Surrogate-model predictions

Crystal & Space group & System & Theory & Result \\
\hline
h-BN & P63/mmc & Si_B substitutional defect adjacent to C at a site normally held by N & ML-predicted HSE06 & complex binding energy for total charge +1 0.16 eV \\
monoclinic HfO2 & - & La_Hf-O_i complex & ML-estimated HSE06 & binding energy of the neutral pair 1.09 eV \\
wurtzite AlN & - & Sr on Al's site next to interstitial Mn & ML-HSE06 & binding energy associated with Sr_Al(-1) + Mn_i(+1) → Sr_Al–Mn_i(0) 1.04 eV \\
α-Al2O3 & - & interstitial Cl next to interstitial Cu & ML-HSE06 & Fermi-level-dependent binding energy at the conduction band's bottom 0.62 eV \\
silicon & - & complex of a Cl atom at an interstitial site and a Fe_i interstitial & estimated HSE06 & pair binding energy (Cl_i(+1) + Fe_i(0) → Cl_i–Fe_i(+1)) 0.61 eV \\
wurtzite GaN & - & F on the N sublattice immediately neighbouring C at a site normally held by Ga & ML-estimated HSE06 & binding energy of the pair in charge state +1 2.09 eV \\
4H-SiC & - & substitutional P on the Si site and Pt occupying one Si site side by side & ML-predicted HSE06 & binding energy at E_F = the conduction band's bottom 1.27 eV \\
β-Ga2O3 & - & O_i defect paired with Ag on the Ga sublattice at nearest-neighbour distance & estimated HSE06 & binding energy (positive if they attract) (Ag_Ga(-2) + O_i(-2) → Ag_Ga–O_i(-4)) -0.8 eV \\